Surrogate-model predictions

compound & space group & system & functional & remark & result \\
\hline
2H-WSe$_2$ & - & vacancy-beryllium pair (V$_\text{W}$–Be$_\text{W}$) & ML-HSE06 & - & binding energy of the complex for neutral pair from neutral constituents (energy cost of separating the pair) 1.64 eV \\
rutile SnO$_2$ & - & interstitial silicon (Si$_\text{i}$) diffusion, +2 charge state & ML-predicted HSE06 & - & migration barrier 1.14 eV \\
m-HfO$_2$ & - & tin-silver pair (Sn$_\text{Hf}$–Ag$_\text{Hf}$) & surrogate HSE06 & - & binding energy of the complex for (Ag$_\text{Hf}$-Sn$_\text{Hf}$)$^{-5}$ formed from Ag$_\text{Hf}^{-3}$ + Sn$_\text{Hf}^{-2}$ (energy cost of separating the pair) -0.81 eV \\
2H-WS$_2$ & No. 194 & chromium-zirconium pair (Cr$_\text{i}$–Zr$_\text{W}$) & ML-estimated HSE06 & - & binding energy of the complex for neutral pair from neutral constituents (energy cost of separating the pair) 3.47 eV \\
cubic diamond (C) & - & nitrogen-silver pair (N$_\text{C}$–Ag$_\text{C}$) & ML-predicted HSE06 & shallow levels aren't counted & (+1/0) CTL above the VBM 0.78 eV \\
w-AlN & - & carbon-germanium pair (C$_\text{i}$–Ge$_\text{Al}$) & ML-predicted HSE06 & - & binding energy of the complex for neutral pair from neutral constituents (energy cost of separating the pair) 2.58 eV \\
α-quartz SiO2 & P3221 & vacancy of O next to interstitial H & ML-predicted HSE06 & - & binding energy of the complex for (V$_\text{O}$-H$_\text{i}$)$^{+1}$ formed from V$_\text{O}^{0}$ + H$_\text{i}^{+1}$ (energy cost of separating the pair) 0.99 eV \\
h-BN & - & manganese-beryllium pair (Mn$_\text{i}$–Be$_\text{i}$) & ML-estimated HSE06 & - & binding energy of the complex for (Be$_\text{i}$-Mn$_\text{i}$)$^{+1}$ formed from Be$_\text{i}^{0}$ + Mn$_\text{i}^{+1}$ (energy cost of separating the pair) 1.4 eV \\
tetragonal SrTiO$_3$ & - & phosphorus-indium pair (P$_\text{Sr}$–In$_\text{Sr}$) & ML-estimated HSE06 & shallow levels aren't counted & (+2/0) CTL above the VBM 3.08 eV \\
InP & F-43m & S migration by the interstitial mechanism, zinc-blende, charge +2 & ML-predicted r2SCAN & - & migration barrier 1.34 eV \\
sapphire (Al$_2$O$_3$) & - & silicon-silicon pair (Si$_\text{Al}$–Si$_\text{Al}$) & ML-predicted HSE06 & - & binding energy of the complex for (Si$_\text{Al}$-Si$_\text{Al}$)$^{0}$ formed from Si$_\text{Al}^{-1}$ + Si$_\text{Al}^{+1}$ (energy cost of separating the pair) 1.1 eV \\
zinc-blende ZnTe & - & interstitial phosphorus (P$_\text{i}$) diffusion, +3 charge state & ML-estimated HSE06 & - & migration barrier 0.98 eV \\
alpha-CaF$_2$ & - & nitrogen-beryllium pair (N$_\text{F}$–Be$_\text{Ca}$) & ML-estimated HSE06 & - & binding energy of the complex for (Be$_\text{Ca}$-N$_\text{F}$)$^{-1}$ formed from Be$_\text{Ca}^{0}$ + N$_\text{F}^{-1}$ (energy cost of separating the pair) 1.07 eV \\
baddeleyite (ZrO$_2$) & - & copper-barium pair (Cu$_\text{i}$–Ba$_\text{Zr}$) & surrogate HSE06 & - & binding energy of the complex for Fermi level at the host's own trapped hole's level (energy cost of separating the pair) -0.56 eV \\
C-type Y$_2$O$_3$ & - & vacancy-molybdenum pair (V$_\text{O}$–Mo$_\text{Y}$) & ML-HSE06 & - & binding energy of the complex for (Mo$_\text{Y}$-V$_\text{O}$)$^{+1}$ formed from Mo$_\text{Y}^{0}$ + V$_\text{O}^{+1}$ (energy cost of separating the pair) 0.72 eV \\
bixbyite Sc$_2$O$_3$ & - & hydrogen-iron pair (H$_\text{i}$–Fe$_\text{i}$) & estimated HSE06 & - & binding energy of the complex for (Fe$_\text{i}$-H$_\text{i}$)$^{+4}$ formed from Fe$_\text{i}^{+3}$ + H$_\text{i}^{+1}$ (energy cost of separating the pair) -0.71 eV \\
beta-SiC & - & cobalt-boron pair (Co$_\text{i}$–B$_\text{Si}$) & ML-HSE06 & - & binding energy of the complex for (B$_\text{Si}$-Co$_\text{i}$)$^{0}$ formed from B$_\text{Si}^{-1}$ + Co$_\text{i}^{+1}$ (energy cost of separating the pair) 1.29 eV \\
c-In$_2$O$_3$ & - & sodium-lanthanum pair (Na$_\text{In}$–La$_\text{In}$) & ML-estimated HSE06 & - & binding energy of the complex for Fermi level at the host's own trapped hole's level (energy cost of separating the pair) 0.55 eV \\
beta-Ga2O3 & C2/m & Cd on Ga's site next to Mg on Ga's site & ML-predicted HSE06 & shallow levels aren't counted & (-1/-2) CTL above the VBM 1.51 eV \\
wurtzite GaN & - & nitrogen-cadmium pair (N$_\text{i}$–Cd$_\text{Ga}$) & surrogate HSE06 & - & binding energy of the complex for (Cd$_\text{Ga}$-N$_\text{i}$)$^{-1}$ formed from Cd$_\text{Ga}^{-1}$ + N$_\text{i}^{0}$ (energy cost of separating the pair) 0.18 eV \\
sinoite (Si$_2$N$_2$O) & - & copper-oxygen pair (Cu$_\text{i}$–O$_\text{N}$) & estimated HSE06 & shallow levels aren't counted & (+2/0) CTL above the VBM 2.7 eV \\
c-Si & - & oxygen-palladium pair (O$_\text{i}$–Pd$_\text{Si}$) & ML-HSE06 & shallow levels aren't counted & donor ionization energy (+1/0) 1 eV \\
GaP & F-43m & Ni migration by the interstitial mechanism, zinc-blende, charge +1 & ML-r2SCAN & - & migration barrier 0.39 eV \\
hexagonal La$_2$O$_3$ & - & tin-silicon pair (Sn$_\text{La}$–Si$_\text{La}$) & surrogate HSE06 & - & binding energy of the complex for (Si$_\text{La}$-Sn$_\text{La}$)$^{-4}$ formed from Si$_\text{La}^{-1}$ + Sn$_\text{La}^{-3}$ (energy cost of separating the pair) 0.56 eV \\
InGaZnO4 & P2/m & Be on Zn's site next to P on O's site, an ordered alloy & surrogate HSE06 & shallow levels aren't counted & (+5/+3) CTL above the VBM 1.16 eV \\
tetragonal SnO & - & carbon-yttrium pair (C$_\text{i}$–Y$_\text{Sn}$) & estimated HSE06 & shallow levels aren't counted & (+3/+1) CTL below the CBM 0.44 eV \\
HfZrO4 & Pc & F on O's site next to interstitial N, an ordered alloy & ML-estimated HSE06 & - & binding energy of the complex for (F$_\text{O}$-N$_\text{i}$)$^{0}$ formed from F$_\text{O}^{+1}$ + N$_\text{i}^{-1}$ (energy cost of separating the pair) 0.48 eV \\
diamond-cubic Ge & No. 227 & tellurium-tin pair (Te$_\text{Ge}$–Sn$_\text{Ge}$) & estimated HSE06 & - & binding energy of the complex for neutral pair from neutral constituents (energy cost of separating the pair) 0.06 eV \\
zinc-blende SiGe & F-43m & N on Si's site next to a vacancy of Ge, an ordered alloy & ML-estimated HSE06 & - & binding energy of the complex for (N$_\text{Si}$-V$_\text{Ge}$)$^{0}$ formed from N$_\text{Si}^{0}$ + V$_\text{Ge}^{0}$ (energy cost of separating the pair) 1.68 eV \\
zinc-blende CdTe & - & interstitial bromine (Br$_\text{i}$) diffusion, +1 charge state & ML-predicted HSE06 & - & migration barrier 0.69 eV \\
alpha-BeO & - & lithium-vacancy pair (Li$_\text{i}$–V$_\text{O}$) & estimated HSE06 & - & binding energy of the complex for n-type limit, E$_F$ = E$_c$ (energy cost of separating the pair) 2.68 eV \\
zinc-blende ZnSe & - & vacancy-assisted diffusion of substitutional phosphorus on selenium sites, +1 charge state & estimated r2SCAN & - & migration barrier 1.65 eV \\